Machine-learning estimates, not calculations

{"formula": "Re(0001) (P6₃/mmc) grown on Nb₃Ge(111) (Pm3̄n)", "xc": "ML-predicted r2SCAN+rVV10", "work of separation (WoS) [J/m²]": 4.2}
{"formula": "LuMg(100) (Pm3̄m) grown on CoGe(110) (C2/m)", "xc": "ML-predicted r2SCAN+rVV10", "work of separation (WoS) [J/m²]": 3.6}
{"formula": "LaSn₃(110) (Pm3̄m) grown on PtGe₂(110) (Pnnm)", "xc": "ML-predicted r2SCAN+rVV10", "work of separation (WoS) [J/m²]": 1.4}
{"formula": "Fd-3m ScNi2(111) on P63/mmc Lu(10-11)", "xc": "ML-predicted r2SCAN+rVV10", "work of separation (WoS) [J/m²]": 3.9}
{"formula": "P-3m1 La2O2Se(01-11) on Pnma Sr2Ge(001)", "xc": "ML-predicted r2SCAN+rVV10", "work of separation (WoS) [J/m²]": 0.7}
{"formula": "VN(100) (Fm3̄m) grown on PdSb₂(100) (Pa3̄)", "xc": "ML-predicted r2SCAN+rVV10", "work of separation (WoS) [J/m²]": 1.1}
{"formula": "LuRh₂(110) (Fd3̄m) grown on CaTi₂O₄(001) (Cmcm)", "xc": "ML-predicted r2SCAN+rVV10", "work of separation (WoS) [J/m²]": 2.1}
{"formula": "LaRh₂(100) (Fd3̄m) grown on BeSe(100) (F4̄3m)", "xc": "ML-predicted r2SCAN+rVV10", "remark": "this method failed a lab check: work of separation", "work of separation (WoS) [J/m²]": 2.3}
{"formula": "Mg(0001) on Ti2N(101) (anti-rutile structure)", "xc": "ML-predicted r2SCAN+rVV10", "remark": "this method has passed no lab check, and failed one on pairs that react", "interfacial cleavage energy [J/m²]": 2.1}
{"formula": "Co₂FeAl(110) (Fm3̄m) grown on P(010) (Cmce)", "xc": "ML-predicted r2SCAN+rVV10", "remark": "this method failed a lab check: work of separation", "work of separation (WoS) [J/m²]": 1.9}
{"formula": "I41/amd Sn(101) on P4/mmm NbRu(101)", "xc": "ML-predicted r2SCAN+rVV10", "work of separation (WoS) [J/m²]": 2.9}
{"formula": "Pm-3n V3Sb(110) on P3121 BiPO4(10-10)", "xc": "ML-predicted r2SCAN+rVV10", "remark": "this method failed a lab check: work of separation", "work of separation (WoS) [J/m²]": 2.6}
{"formula": "ScSb(100) (Fm3̄m) grown on Zr₃O(0001) (R3̄c)", "xc": "ML-predicted r2SCAN+rVV10", "work of separation (WoS) [J/m²]": 2.7}
{"formula": "P42/mmc PtS(110) on Fm-3m MgO(100)", "xc": "ML-predicted r2SCAN+rVV10", "work of separation (WoS) [J/m²]": 0.6}
{"formula": "Cmcm ZrSi2(021) on I41md NbP(001)", "xc": "ML-predicted r2SCAN+rVV10", "work of separation (WoS) [J/m²]": 3.6}
{"formula": "P-31c Ti6O(0001) on P63/mmc BN(0001)", "xc": "ML-predicted r2SCAN+rVV10", "remark": "this method failed a lab check: work of separation", "work of separation (WoS) [J/m²]": 0.5}